Formula, Functional, Remark, Young's modulus [GPa]
a-Ge15Si34Te51, ML-r2SCAN+rVV10, a learned potential made the glass, 26.9
a-Te0.61W0.24Hf0.09Mg0.06O2.18, ML-r2SCAN+rVV10, a learned potential made the glass, 50.6
a-Ge46Se18Sn36, ML-r2SCAN+rVV10, a learned potential made the glass, 53
a-Si0.95Mg0.05OxNy (N/(N+O) = 0.62), ML-r2SCAN+rVV10, a learned potential made the glass, 188
amorphous Sr52Ti40Te8 oxide, ML-r2SCAN+rVV10, a learned potential made the glass, 65
a-Si0.55Zr0.36Ca0.09OxNy (N/(N+O) = 0.42), ML-r2SCAN+rVV10, a learned potential made the glass, 128
amorphous B42Si41Al17 oxynitride with 25% N, ML-r2SCAN+rVV10, a learned potential made the glass, 82
a-As33Pb50Se17, ML-r2SCAN+rVV10, a learned potential made the glass, 27.9